For comparison, GeO has an ML-estimated electron affinity of 3.17 eV.